# Learned estimates of DFT results for materials that may not exist

rhombohedral caesium hexafluorobromate (CsBrF<sub>6</sub>) (No. 148), (07-72)-oriented surface
functional: ML-r2SCAN+rVV10
ionization potential: 8.06 eV

(0001) trigonal Ca<sub>3</sub>Be<sub>4</sub>Hg<sub>2</sub>Sb<sub>6</sub> surface (No. 164)
functional: ML-r2SCAN+rVV10
ionization potential: 4.55 eV

Al3Zn6SbP2N12 (P4nc), (110) surface
functional: ML-r2SCAN+rVV10
ionization potential: 4.89 eV

(211) tetragonal NaLiMg<sub>4</sub>Al<sub>2</sub>S<sub>8</sub> surface (No. 121)
functional: ML-r2SCAN+rVV10
ionization potential: 5.68 eV

(10-10) rhombohedral ThAgAsO surface (No. 166)
functional: ML-r²SCAN
ionization potential: 4.08 eV

Li2Be2SiS2Br2 (I-4m2), (100) surface
functional: ML-r²SCAN
ionization potential: 4.81 eV

(11-20) hexagonal Mg<sub>2</sub>Mn<sub>3</sub>O<sub>8</sub> surface (No. 186)
functional: ML-r2SCAN+U
ionization potential: 6.74 eV

CuZn3InS5 (Cm), (010) surface
functional: ML-r²SCAN
ionization potential: 5.30 eV